Approximate values: calculated results with some random noise added.

The table lists the approximate r2SCAN dopant energy at the interface relative to that in bulk In0.5Ga0.5P for As_P at the In0.5Al0.5P/In0.5Ga0.5P(001) interface (0.78×10¹⁴ per cm²) as 0.05 eV.
Note on Ge replacing Al or Ga at the interface of Al0.25Ga0.75N grown on GaN(0001) (0.95×10¹⁴ per cm²): dopant energy at the interface relative to that in bulk Al0.25Ga0.75N with approximate r2SCAN is 0.0 eV.
Density functional theory with approximate r2SCAN puts the energy of segregation from the silicon interior to the interface for Sn in place of Ge or Si at the interface of Si on Si0.75Ge0.25(001) (1.66×10¹⁴ per cm²) (remark: the alloy is an ordered stand-in) at about -0.05 eV.
The short answer is that the approximate r2SCAN dopant energy at the interface relative to that in bulk In0.5Ga0.5P for Bi in place of As or P at the interface of In0.5Ga0.5P on GaAs(001) (1.56×10¹⁴ per cm²) is about -0.2 eV.
The energy of segregation from the silicon interior to the interface for Zn in place of Ge or Si at the interface of Ge on Si(001) (1.69×10¹⁴ per cm²), according to approximate r2SCAN, is -0.83 eV.
For S_As at the In0.5Al0.5As/In0.5Ga0.5As(001) interface (1.44×10¹⁴ per cm²), approximate HSE06 gives the dopant energy at the interface relative to that in bulk In0.5Al0.5As as about 0.00 eV.
With exchange and correlation described by approximate r2SCAN, the dopant energy at the interface relative to that in bulk GaAs for Sc replacing Al or Ga at the interface of AlAs grown on GaAs(001) (1.56×10¹⁴ per cm²) is about -0.2 eV.
If you need the energy of segregation from the silicon interior to the interface for Ga in place of Ge or Si at the interface of Ge on Si(001) (1.69×10¹⁴ per cm²), approximate HSE06 gives about -0.60 eV.
